# Estimates from a network trained on simulations (not calculations)

glassy Fe-Co-Hf-B (29 at.% Co, 8 at.% Hf and 5 at.% B, balance Fe) / ML-r²SCAN (remark: a learned potential made the glass) / formation energy 0.03 eV/atom
ITZO glass (Sn:In:Zn = 55:42:3) / ML-r2SCAN+rVV10 (remark: a learned potential made the glass) / formation energy -1.76 eV/atom
aluminum titanium hafnium oxide glass (Ti/(Al+Ti+Hf) = 0.17, Hf/(Al+Ti+Hf) = 0.17) / ML-r2SCAN+rVV10 (remark: a learned potential made the glass) / formation energy -3.34 eV/atom
Hf-Ti-Si-Zr-O glass (cation ratio Hf:Ti:Si:Zr = 62:26:7:5) / ML-r2SCAN+rVV10 (remark: a learned potential made the glass) / formation energy -3.57 eV/atom
amorphous Al55Zn40Hf5 oxynitride with 46% N / ML-r2SCAN+rVV10 (remark: a learned potential made the glass) / formation energy -1.85 eV/atom
glassy Pb3B / ML-r²SCAN (remark: a learned potential made the glass) / formation energy 0.11 eV/atom
glassy Hf-Nb-Si-B (20 at.% Nb, 16 at.% Si and 15 at.% B, balance Hf) / ML-r²SCAN (remark: a learned potential made the glass) / formation energy -0.32 eV/atom
indium hafnium titanium oxide glass (Hf/(In+Hf+Ti) = 0.17, Ti/(In+Hf+Ti) = 0.09) / ML-r2SCAN+rVV10 (remark: a learned potential made the glass) / formation energy -2.32 eV/atom
amorphous La49Co26Zr15Ti10 oxide / ML-r2SCAN+rVV10 (remark: a learned potential made the glass) / formation energy -3.30 eV/atom
amorphous Cr60Hf40 oxynitride with 15% N / ML-r2SCAN+rVV10 (remark: a learned potential made the glass) / formation energy -2.69 eV/atom
Ti-Si-O glass (cation ratio Ti:Si = 86:14) / ML-r2SCAN+rVV10 (remark: a learned potential made the glass) / formation energy -3.24 eV/atom
S-Ge-Si glass (26 at.% Ge and 25 at.% Si, balance S) / ML-r2SCAN+rVV10 (remark: a learned potential made the glass) / formation energy -0.34 eV/atom
Se-In-La glass (15 at.% In and 12 at.% La, balance Se) / ML-r2SCAN+rVV10 (remark: a learned potential made the glass) / formation energy -0.66 eV/atom
zinc silicon lanthanum oxide glass (Zn0.86Si0.11La0.03O1.125) / ML-r2SCAN+rVV10 (remark: a learned potential made the glass) / formation energy -1.86 eV/atom
amorphous Ag49Ba42B9 oxynitride with 32% N / ML-r2SCAN+rVV10 (remark: a learned potential made the glass) / formation energy -1.40 eV/atom
In-Te-Se-Sn glass (23 at.% Te, 19 at.% Se and 18 at.% Sn, balance In) / ML-r2SCAN+rVV10 (remark: a learned potential made the glass) / formation energy -0.26 eV/atom
boron lithium silicon oxide glass (Li/(B+Li+Si) = 0.26, Si/(B+Li+Si) = 0.11) / ML-r2SCAN+rVV10 (remark: a learned potential made the glass) / formation energy -2.58 eV/atom
amorphous Si70La16B14 oxynitride with 6% N / ML-r2SCAN+rVV10 (remark: a learned potential made the glass) / formation energy -2.91 eV/atom
ZrYON glass (25.7 at.% Zr, 15.1 at.% Y, 29.6 at.% O and 29.6 at.% N) / ML-r2SCAN+rVV10 (remark: a learned potential made the glass) / formation energy -2.68 eV/atom
Te-As-Ti glass (36 at.% As and 9 at.% Ti, balance Te) / ML-r2SCAN+rVV10 (remark: a learned potential made the glass) / formation energy -0.02 eV/atom
glassy Zr-Cu-W-B (20 at.% Cu, 14 at.% W and 9 at.% B, balance Zr) / ML-r²SCAN (remark: a learned potential made the glass) / formation energy 0.03 eV/atom
amorphous In55Sn33Mo12 oxide / ML-r2SCAN+rVV10 (remark: a learned potential made the glass) / formation energy -1.85 eV/atom
amorphous Ge30Se33Te37 / ML-r2SCAN+rVV10 (remark: a learned potential made the glass) / formation energy -0.06 eV/atom
germanium indium oxide glass (In/(Ge+In) = 0.31) / ML-r2SCAN+rVV10 (remark: a learned potential made the glass) / formation energy -1.73 eV/atom